# Learned estimates of DFT results for real and hypothetical materials (not calculations)

crystal & symmetry & case & theory & migration barrier [eV] \\
\hline
Ag2HgSiSe2S2 & C2, No. 5 & Ag interstitial migration, ion charge: 1, path: the easiest & ML-r2SCAN on a learned potential's paths & 0.1 \\
Ba3CaTi4O12 & I4mm & Ba migration by the vacancy mechanism, charge: 2, path: the easiest & ML-r2SCAN on a learned potential's paths & 4.4 \\
Zr3BSe2 & P6_3/mmc, No. 194 & vacancy-mediated B self-diffusion, path: the easiest & ML-r2SCAN on a learned potential's paths & 2.9 \\
Sr2CdZnS4 & I-42m, No. 121 & vacancy-mediated S self-diffusion, ion charge: -2, path: the easiest & ML-HSE06 on a learned potential's paths & 0.7 \\
Sr2PaFeBi2O9 & P2_1/c, No. 14 & vacancy-mediated Sr self-diffusion, ion charge: 2, path: the easiest & ML-r2SCAN+U on a learned potential's paths & 2.6 \\
La2Mg2Te5 & P-4m2, No. 115 & vacancy-mediated Mg self-diffusion, ion charge: 1, path: the easiest & ML-HSE06 on a learned potential's paths & 0.9 \\
CaHgTi2O6 & Pmn21 & O migration by the vacancy mechanism, charge: -2, path: the easiest & ML-HSE06 on a learned potential's paths & 0.6 \\
Y6CoS4 & Cmcm & Co migration by the vacancy mechanism, path: the easiest & ML-r2SCAN on a learned potential's paths & 2.0 \\